Wherever a method is named below, the value is a machine-learned estimate of what it would give, not a calculation or measurement. Some random noise has been added.

The table lists the estimated HSE06 pair stabilization energy (energy saved by combining two neutral defects into a neutral complex) for substitutional Co next to Be occupying one Si site in Si (Fd-3m) as 0.3 eV.
Going by estimated HSE06, the pair binding energy for the nearest-neighbour configuration of C on the O sublattice and a single Br atom replacing O in rock-salt MgO (remark: all defects neutral) should be about 4.6 eV.
Method: estimated r2SCAN; property: interfacial segregation energy; structure: one Pt atom in an interstitial position at the amorphous Sn0.6Zn0.4O1.6/Si(001) interface (remark: an idealized interface; a learned potential made the glass); value: -2.6 eV.
Question: For silicon with substitutional vanadium sitting right next to C on the Si sublattice, what is the neutral binding energy (referenced to the two isolated neutral defects, positive if pairing is favoured) in estimated HSE06? Answer: 1.38 eV.
The interfacial work of separation (both surfaces relaxed, impurity retained by the one that binds it more strongly) that estimated r2SCAN+rVV10 assigns to Cu(001) on Mo2N(001) (anti-anatase structure) with 4.4e14 atoms/cm² of C trapped beneath the film (remark: this method has passed no lab check, and failed one on pairs that react) is about 2.1 J/m².
Estimated r2SCAN puts the interface segregation energy for Be occupying one Ge site at an interface site in the ScGe/Ge(001) stack (remark: an idealized interface) at -1.5 eV.
We report the estimated r2SCAN solute segregation energy (energy with the dopant at its preferred interface site less that with it in the semiconductor) for the Sn-on-Si substitution at the Si(001) face beneath a layer of amorphous CaO (remark: an idealized interface; a learned potential made the glass) as -0.1 eV.
Note that the estimated HSE06 defect binding energy (pair and separate parts all uncharged, positive means bound) for an extra Cr atom between lattice sites next to Sc on the Si sublattice in SiGe, ordered as zinc blende (the real alloy is random) is about 1.39 eV.
At the estimated HSE06 level, the pair binding energy (energy of the isolated neutral defects minus that of the neutral pair) for In2O3 (Ia-3) containing the vanadium interstitial and N at a site normally held by O as nearest neighbours is about 3.3 eV.
The value we adopt for the estimated HSE06 pairwise binding energy of one Br atom in place of a host Ge atom adjacent to interstitial N in Ge (Fd-3m) (remark: all defects neutral) is 1.71 eV.
Evaluating the pair binding strength (energy by which the neutral pair lies below its separate neutral constituents) for O at an interstitial site adjacent to one Bi atom in place of a host O atom in orthorhombic Si2N2O with estimated HSE06 gives 3.34 eV.
We consider interstitial Pd and Zn on a host lattice site on neighbouring sites in Ge (Fd-3m), for which the estimated HSE06 neutral binding energy (referenced to the two isolated neutral defects, positive if pairing is favoured) is 1.0 eV.
Method: estimated HSE06; property: defect-defect binding energy; structure: an interstitial Zn atom immediately neighbouring Mo at a site normally held by C in C (Fd-3m) (remark: all defects neutral); value: 4.6 eV.
If you need the pair binding energy (neutral charge states, negative if unbound) for an extra Zr atom on the monolayer in the first coordination shell of one C atom in place of a host S atom in monolayer WS2, estimated HSE06 gives about 4.1 eV.
Using estimated r2SCAN, we find that the interface segregation energy for the Hf interstitial at the plane of contact between Zr3Cu4Si2 (relaxed from COD 1539121) and Si(110) (remark: an idealized interface) is -1.67 eV.
For an interface between Hf2Si and SiGe(001) containing one Be atom in place of a host Si atom (remark: an idealized interface), the interface segregation energy (referenced to the dopant inside the semiconductor, negative if the best interface site attracts it) expected from estimated r2SCAN is about -1.18 eV.
The neutral-pair binding energy (positive when the pair is more stable than its separate neutral parts) that estimated HSE06 assigns to the 1NN complex of an extra Fe atom between lattice sites with W occupying one Si site in SiGe, ordered as zinc blende (the real alloy is random) is 2.5 eV.
